Machine-learning estimates, not calculations

At the ML-estimated r2SCAN+rVV10 level, rhombohedral CuAlO₂(011̄2) with an orthorhombic RuP₂(101) overlayer shows a work per unit area to separate the interface into two free surfaces of 1 J m⁻².